Surrogate-model predictions for real and hypothetical materials:

We ran ML-r²SCAN+rVV10 on a film of cubic PbSe(100) on NaCl-type TbAs(100) and found that its shortest film–substrate distance is 2.93 Å.

When a film of cubic CuCl(110) on hexagonal Hf(0001) is calculated with ML-r²SCAN+rVV10, the shortest film–substrate distance is 2.49 Å.

We ran ML-r²SCAN+rVV10 on a film of tetragonal Pt₂Si(112) on cubic ZnS(100) and found that its shortest film–substrate distance is 2.30 Å.

We ran ML-r²SCAN+rVV10 on a film of face-centered cubic Rh(110) on tetragonal BaHI(001) and found that its shortest film–substrate distance is 2.63 Å.

We ran ML-r²SCAN+rVV10 on a film of hexagonal PtSn(101̄0) on hexagonal WC(101̄0), fit 3 and found that its shortest film–substrate distance is 2.13 Å.

We ran ML-r²SCAN+rVV10 on Im-3m W(110) on Fm-3m LaH2(110) and found that its shortest film–substrate distance is 1.93 Å.

We ran ML-r²SCAN+rVV10 on a film of hexagonal GaS(0001) on cubic BaSnO₃(100) and found that its shortest film–substrate distance is 2.98 Å.

When a film of monoclinic ZnSiO₃(100) on hexagonal GaN(112̄0) is calculated with ML-r²SCAN+rVV10, the shortest film–substrate distance is 1.88 Å.

When a film of defect chalcopyrite ZnAl₂Te₄(001) on rhombohedral YOF(0001) is calculated with ML-r²SCAN+rVV10, the shortest film–substrate distance is 1.88 Å.

When a film of rhombohedral CaPdF₆(011̄2) on trigonal MgI₂(0001) is calculated with ML-r²SCAN+rVV10, the shortest film–substrate distance is 3.03 Å.

When a film of tetragonal NbPd₃(101) on trigonal SrMg₂Sb₂(0001) is calculated with ML-r²SCAN+rVV10, the shortest film–substrate distance is 2.62 Å.

We ran ML-r²SCAN+rVV10 on a film of monoclinic ZnV₂O₆(001) on tetragonal BiOF(001) and found that its shortest film–substrate distance is 2.00 Å.

When a film of cubic perovskite RbCaF₃(100) on orthorhombic Sr₂Nb₂O₇(010), fit 2 is calculated with ML-r²SCAN+rVV10, the shortest film–substrate distance is 2.34 Å.

We ran ML-r²SCAN+rVV10 on I41/amd Zr9S2(001) on Pnma TiSi(210) and found that its shortest film–substrate distance is 2.54 Å.

We ran ML-r²SCAN+rVV10 on R-3m TlBiTe2(0001) on P63mc BeO(10-10), fit 2 and found that its shortest film–substrate distance is 3.02 Å.

We ran ML-r²SCAN+rVV10 on a film of tetragonal TaO₂(100) on hexagonal AlN(112̄0), fit 3 and found that its shortest film–substrate distance is 1.76 Å.

We ran ML-r²SCAN+rVV10 on a film of orthorhombic Fe₃Al₂Si₄(010) on cubic LaMg₂(110) and found that its shortest film–substrate distance is 2.59 Å.

When a film of cubic PtSn₂(111) on triclinic In₄Sn₃O₁₂(100) is calculated with ML-r²SCAN+rVV10, the shortest film–substrate distance is 2.08 Å.

We ran ML-r²SCAN+rVV10 on a film of hexagonal CdSe(101̄0) on trigonal Hf₂N₂S(0001), fit 2 and found that its shortest film–substrate distance is 2.36 Å.

When a film of anosovite-type Ta₃N₅(001) on cubic LaP(100), fit 2 is calculated with ML-r²SCAN+rVV10, the shortest film–substrate distance is 2.43 Å.

We ran ML-r²SCAN+rVV10 on a film of orthorhombic Sr₂Nb₂O₇(010) on tetragonal Zr₃Te(100) and found that its shortest film–substrate distance is 2.10 Å.

We ran ML-r²SCAN+rVV10 on P63/mmc Ru(10-10) on R-3m Bi2Se3(0001) and found that its shortest film–substrate distance is 2.43 Å.

When a film of tetragonal Ca₃BN₃(110) on β-ZrMo₂O₈(001), fit 2 is calculated with ML-r²SCAN+rVV10, the shortest film–substrate distance is 2.06 Å.

When Fd-3m HfMo2(110) on P4/mbm Mo3B2(100) is calculated with ML-r²SCAN+rVV10, the shortest film–substrate distance is 2.23 Å.